Surrogate-model predictions

Within ML-r2SCAN+rVV10, hexagonal Tl (10-10) on top of orthorhombic SrSnO3 (010) (remark: this method failed a lab check: work of separation) is found to have a work of separation of 0.93 J/m².
Nb (110)/ZnWO4 (010) was studied in ML-r2SCAN+rVV10 (remark: this method failed a lab check: a work of adhesion's change between two substrates), where its work of separation equals 2.1 J/m².
Within ML-r2SCAN+rVV10, Pt (111)/Ni2Si (100) (remark: this method has passed no lab check, and failed one on pairs that react) is found to have a work of separation of 3.98 J/m².
Within ML-r2SCAN+rVV10, P6422 TaSi2(0001) on P4/nmm LiOH(001) (remark: this method failed a lab check: work of separation) is found to have a work of separation of 0.59 J/m².
Within ML-r2SCAN+rVV10, tetragonal Zr5Te4 (110) on top of cubic Ir (100) is found to have a work of separation of 2.91 J/m².
orthorhombic NaMgF3 (010) on top of cubic LaAlO3 (100) was studied in ML-r2SCAN+rVV10, where its work of separation equals 1.86 J/m².
Fd-3m ZrMo2(110) on Fd-3m La2Hf2O7(110) was studied in ML-r2SCAN+rVV10 (remark: this method failed a lab check: work of separation), where its work of separation equals 1.45 J/m².
tetragonal Nb5Ge3 (211) on top of orthorhombic GeAsSe (001) was studied in ML-r2SCAN+rVV10 (remark: this method failed a lab check: work of separation), where its work of separation equals 1.76 J/m².
Within ML-r2SCAN+rVV10, tetragonal NbGa3 (001) on top of tetragonal TlInSe2 (211) (remark: this method failed a lab check: work of separation) is found to have a work of separation of 1.09 J/m².
Within ML-r2SCAN+rVV10, tetragonal CaCrO4 (110) on top of monoclinic Ca3WO6 (001) is found to have a work of separation of 0.84 J/m².
Within ML-r2SCAN+rVV10, cubic Ir (110) on top of cubic VN (100) is found to have a work of separation of 2.97 J/m².
Within ML-r2SCAN+rVV10, tetragonal La2BiO2 (103) on top of tetragonal CsN3 (112) (remark: this method failed a lab check: work of separation) is found to have a work of separation of 0.75 J/m².
Within ML-r2SCAN+rVV10, Pb (001)/N-terminated Ta2N (11−21) (remark: this method has passed no lab check, and failed one on pairs that react) is found to have a work of separation of 0.96 J/m².
rhombohedral CdCN2 (01-12) on top of orthorhombic CsCuO (010) was studied in ML-r2SCAN+rVV10, where its work of separation equals 0.4 J/m².
Within ML-r2SCAN+rVV10, tetragonal Gd2BiO2 (101) on top of hexagonal InN (10-10) (remark: this method failed a lab check: work of separation) is found to have a work of separation of 1.28 J/m².
cubic AlSb (110) on top of cubic ZnSe2 (100) was studied in ML-r2SCAN+rVV10, where its work of separation equals 0.59 J/m².
Within ML-r2SCAN+rVV10, Fm-3m NbC(100) on P21/c Co2Al9(101) is found to have a work of separation of 2.24 J/m².
Within ML-r2SCAN+rVV10, cubic Fe3Al (110) on top of cubic Mg2Si (111) (remark: this method failed a lab check: work of separation) is found to have a work of separation of 1.71 J/m².
tetragonal CaGeN2 (110) on top of monoclinic GdNbO4 (010) was studied in ML-r2SCAN+rVV10, where its work of separation equals 1.29 J/m².
Within ML-r2SCAN+rVV10, P63/mmc Pt2B(0001) on Pm-3m TbZn(110) is found to have a work of separation of 3.72 J/m².
Within ML-r2SCAN+rVV10, P4/mmm MnGa(001) on R-3m Sr2NI(0001) (remark: this method failed a lab check: work of separation) is found to have a work of separation of 0.47 J/m².
hexagonal HfB2 (10-11) on top of orthorhombic ScGe (111) was studied in ML-r2SCAN+rVV10, where its work of separation equals 2.4 J/m².
orthorhombic TaB (010) on top of trigonal SiTe2 (0001) was studied in ML-r2SCAN+rVV10, where its work of separation equals 3.53 J/m².
W (110) [Pm-3n] on top of tetragonal BaNb7O9 (001) was studied in ML-r2SCAN+rVV10, where its work of separation equals 2.11 J/m².